Within ML-r2SCAN meta-GGA, Zn and Rb on each other's sites in RbK2Zn2F7 [I4/mmm] (charge: 0) is found to have a swap energy ΔE_swap for two nearby atoms of 3.29 eV.

Within ML-r2SCAN+rVV10, cubic yttrium platinum telluride Y₄PtTe₃ [Pm3̄m, no. 221] is found to have a bulk modulus B0 of 67 GPa.

hexagonal YScTa₂Fe₄Ni₄(112̄0) surface [P6̄m2, no. 187] was studied in ML-r2SCAN meta-GGA, where its E_vac − EF equals 3.88 eV.

Within ML-r2SCAN meta-GGA, BaLaScTiO6 [R3] is found to have a bulk modulus B0 of 159 GPa.

Within ML-r2SCAN meta-GGA, orthorhombic MnCo₃NiAl₄ intermetallic [Cmmm, no. 65] is found to have a modulus of rigidity (G) of 103 GPa.

Within ML-r2SCAN and r2SCAN+rVV10, orthorhombic yttrium copper hafnium sulfide YCuHfS₄ [Cmc2₁, no. 36] is found to have an ε_inf of 8.2.

the LaGaO₃/YIn₀.₅Ga₀.₅O₃ heterojunction, coherently strained to (001)-oriented LaScO₃ was studied in an ML model of a dielectric-dependent hybrid + SOC (remark: this method failed a lab check), where its valence-band offset (first layer minus the second layer) equals 0.09 eV.

Within ML-r2SCAN meta-GGA, MgReN3 [Cc] is found to have an ε_inf of 5.28.

non-crystalline Ta₀.₅₁Y₀.₄Si₀.₀₉O₂.₀₅₅ was studied in ML-r2SCAN meta-GGA (remark: a learned potential made the glass), where its low-frequency dielectric constant equals 17.3.

Within ML-r2SCAN+U, monoclinic CsSeO₂Cl [P2₁/m, no. 11] is found to have a hole mass of 1.28 mₑ.

An antimony interstitial in rhombohedral ordered LaMg₃Sb₁.₅P₁.₅ [R3c, no. 161] was studied in ML-r2SCAN+rVV10 with HSE06 band edges (remark: further charges may be stable), where its (0/-) level relative to the valence band maximum equals 0.72 eV.

triclinic Y₆Mg₂Al₄Po₁₇ [P1, no. 1] was studied in ML-HSE06 hybrid DFT, where its ε_inf equals 9.6.